Estimated by a model fitted to DFT

formula	functional	remark	interfacial work of separation [J/m2]
film of Bi₄Se₃(0001) on CrO₂(101)	estimated r2SCAN+rVV10	-	0.65
film of Pt₂B(0001) on Li₂Se(111)	estimated r2SCAN+rVV10	this method failed a lab check: work of separation	0.92